Surrogate-model predictions for real and hypothetical materials

Formula  Symmetry  System  Theory  Remark  Result
melt-quenched amorphous lanthanum hafnium tantalum oxide (Ta/(La+Hf+Ta) = 0.33, Hf/(La+Hf+Ta) = 0.32)  -  -  ML-r2SCAN+rVV10  a learned potential made the glass  volumetric mass density 7.81 g/cc
Sr2Pb(OK)8 (010) surface  P21/c, #14  from the bulk band edges  ML-r2SCAN meta-GGA  -  IP 3.05 eV
Ti3Sr13Hg4  Pmm2  -  ML-DFT (PBEsol)  -  modulus of rigidity 10.1 GPa
K2NaCl3  P-3m1, #164  -  ML-r2SCAN meta-GGA  -  modulus of rigidity 11.6 GPa
Cu3O4  Pbcm, #57  -  ML-r2SCAN+U  -  bulk modulus B0 103 GPa
BaScClF2  Pmc21  -  ML-r2SCAN+rVV10  -  isotropic average of the lattice thermal conductivity tensor at 300 K without isotopic disorder (phonon Boltzmann equation, r2SCAN meta-GGA) 2.26 W m⁻¹ K⁻¹
Zr7In9Ga3  Pm  (001) surface  ML-r2SCAN+rVV10  -  workfunction 4.19 eV
Au (100)–ML TiS3 interface  -  -  ML-r2SCAN+rVV10  -  work of separation without relaxation 0.71 J/m2
Zn2SnSiAs4  I-4, #82  Ti_Si  ML-r2SCAN with HSE06 band edges  further charges may be stable  E(0/-1) - E_VBM 0.96 eV
In0.125Ga0.875As/Al0.1875Ga0.8125P0.5Sb0.5 on GaAs(110)  -  -  ML-HSE06+SOC  this method failed a lab check  conduction band lineup (Al0.1875Ga0.8125P0.5Sb0.5 measured from In0.125Ga0.875As) 0.24 eV
Sc2Hf2C3N (11-23) surface  R-3m, #166  -  ML-r2SCAN meta-GGA  -  γ_surf 1.86 J/m2
RbAg(SO4)2  Cc, #9  -  ML-r2SCAN+U  -  bulk modulus B0 27.2 GPa
interface of Al0.125Ga0.875As0.625Sb0.375 with ZnxMg1−xSe (x = 0.25), strained to GaSb (110)  -  -  ML-HSE06+SOC  this method failed a lab check  conduction band lineup (Zn0.25Mg0.75Se measured from Al0.125Ga0.875As0.625Sb0.375) 0.57 eV
fcc Au (111) deposited on rhombohedral BaTiO3 (11-20)  -  -  ML-r2SCAN+rVV10  this method failed a lab check  W_sep 0.70 J/m2
PtTe on H-terminated diamond(111)  -  -  ML-r2SCAN with HSE06 band edges  this method failed a lab check  n-type SBH 4.83 eV
Mn2CaO4  I41/a, #88  -  ML-r2SCAN meta-GGA  without LO-TO splitting  maximum zone-center phonon frequency (no LO-TO splitting) 665 1/cm